# Output of a DFT surrogate for materials that may not exist (not calculations)

When Fe₄HfPt₁₅ (P4/mmm) is calculated with ML-r2SCAN, the Drude plasma energy ħΩ_p is 3.4 eV.